Note: every value here is a machine-learned estimate of the named method's result; none was calculated or measured. Some random noise has been added.

In this work, the pair binding strength (energy by which the neutral pair lies below its separate neutral constituents) for the first-neighbour pair formed by vanadium substituting for Ge and Co on the Ge sublattice in SiGe at the ML-estimated HSE06 level is 1.33 eV.
With ML-estimated r2SCAN, the work of separation after relaxation for an overlayer of Sn(100) on ε-TaN-type TaN(10-11) with an amount of Mn equivalent to 1.25 ML at the buried interface (remark: not checked against measurements) is 3.28 J/m2.
For Li at a site normally held by Ge and one Ga atom in place of a host Ge atom in adjacent positions in the SiGe (F-43m) lattice, ML-estimated HSE06 gives the binding energy (separated minus paired, all defects neutral) as about 0.7 eV.
Evaluating the dopant segregation energy (positive if the dopant prefers the semiconductor interior to every interface site) for an interstitial C atom located at the Ge(001)/Mo3Si boundary (remark: an idealized interface) with ML-estimated r2SCAN gives about -2.93 eV.
The ML-estimated r2SCAN+rVV10 functional places the work of separation after relaxation for the In(101)-on-TiSi-ended Ti5Si3(0001) (Mn5Si3 structure) interface carrying O at an areal density of 13.9 nm^-2 (remark: this method has passed no lab check, and failed one on pairs that react) at 0.59 J/m².
Based on ML-estimated HSE06, the binding energy (neutral pair relative to its separate neutral parts, positive if bound) for the product of interstitial Hf falling into a vacant O site in Ga2O3 (C2/m) is estimated at 0.6 eV.
If you need the pair dissociation energy (energy needed to split the neutral pair into isolated neutral defects) for the In_Si substitutional defect immediately neighbouring Sn occupying one Si site in SiGe, ML-estimated HSE06 gives about 0.1 eV.
In this work, the neutral-pair binding energy for the 1NN complex of S occupying one Si site with La at a site normally held by Si in SiGe at the ML-estimated HSE06 level is 1.63 eV.
Next is the Cu(001)/TiC(110) (rock salt structure) stack with H at an areal density of 13.9 nm^-2 between the layers (remark: not checked against measurements), where ML-estimated r2SCAN puts the relaxed interfacial work of separation at about 1.3 J/m2.
Property: segregation energy (minimum dopant energy over interface sites minus its energy within the semiconductor); system: the Fe_i defect at the interface between amorphous SiO1.22N0.52 and Si(001) (remark: an idealized interface; a learned potential made the glass); ML-estimated r2SCAN value: -0.5 eV.
We consider a layer of W(110) on a substrate of Ga2O3(100) (β-gallia structure) with Zr at 0.60 monolayer coverage sandwiched between them (remark: not checked against measurements), for which the ML-estimated r2SCAN relaxed work of separation (cost per unit area of detaching the film, with the impurity on the more favourable face) is 2.2 J/m2.
This section concerns the nearest-neighbour pair of a single Cu atom replacing Ga and a single Cr interstitial in zinc-blende GaAs (remark: all defects neutral), whose pairwise binding energy in ML-estimated HSE06 is 2.06 eV.
For Pd(111) on Al-ended γ-LiAlO2-type LiAlO2(101) with 12.0 P atoms per square nanometre trapped beneath the film (remark: this method failed a lab check: a work of adhesion's change between two substrates), the work of separation (relaxed separated slabs minus the joined interface, per unit area, with the impurity on its preferred side) at the ML-estimated r2SCAN+rVV10 level of theory is 0.71 J/m².
Checked the ML-estimated HSE06 pairing energy (isolated neutral defects minus neutral pair, positive if bound) for a complex of an interstitial Ni atom and an interstitial Au atom at nearest-neighbour separation in zircon, ZrSiO4 and got 3.3 eV.
